According to ML-r2SCAN+rVV10, amorphous Zr66La34 oxynitride with 40% N (remark: a learned potential made the glass) has an energy of formation from the elements of -2.85 eV/atom. At the ML-r2SCAN meta-GGA level, Ir3Fe on amorphous Al2O3 (remark: a learned potential made the glass; this method failed a lab check) shows an effective work function (EWF) of 4.91 eV. According to ML-r2SCAN meta-GGA, the (001) face of tetragonal Ag2MgHfTe4 [I-42m] has an ionization potential of 5.74 eV. At the ML-r2SCAN+rVV10 level, triclinic Sb2SiS6 [P-1] shows a r2SCAN-BTE orientationally averaged lattice thermal conductivity at room temperature in the isotopically pure limit of 1.26 W m⁻¹ K⁻¹. At the ML-r2SCAN+rVV10 level, glassy Ag0.48Al0.37As0.15 (remark: a learned potential made the glass) shows a density (d) of 6.49 g cm⁻³. According to ML-r2SCAN meta-GGA, orthorhombic Mg3Ti2O7 [Cmc2_1] has an electronic contribution to the dielectric constant from r2SCAN of 4.75. According to ML-r2SCAN meta-GGA, orthorhombic YAg6Al6 [Immm] has a bulk modulus of 102 GPa. At the ML-r2SCAN meta-GGA level, amorphous SiO2/HfO2 with a dipole layer of Hg oxide (3.6×10¹⁴ cations/cm²) (remark: a learned potential made the glass; this method failed a lab check; the HfO2 is largely crystalline) shows a ΔV_th of -0.661 V.